Values estimated by a neural network for known or invented materials (not calculations).

ML-r2SCAN meta-GGA run on SnGeMoO6 (space group P42nm) finished: G = 107 GPa
ML-GGA-PBEsol run on Y7SbS5 (space group Cmcm) finished: bulk modulus B = 91 GPa
ML-HSE06 hybrid DFT run on KNaGa2Cl8 (space group Cm), (010) surface, from the bulk band edges finished: valence band maximum below the vacuum level = 8.9 eV
ML-r2SCAN meta-GGA run on PtPdSn (space group Pnma), (210) surface finished: electron work function = 4.7 eV
ML-r2SCAN+U run on V2InYO6 (space group R3m) (remark: without LO-TO splitting) finished: highest-frequency Γ mode without LO–TO splitting = 692 1/cm
ML-r2SCAN+rVV10 run on amorphous Se61Ti39 oxide (remark: a learned potential made the glass) finished: density = 4.1 g/cm3
ML-r2SCAN+rVV10 run on ML ZrS3 in contact with HfN(100) finished: unrelaxed work of adhesion = 3.6 J m-2
ML-r2SCAN meta-GGA run on ZnPd14Nb (space group P4/mmm) finished: G = 57 GPa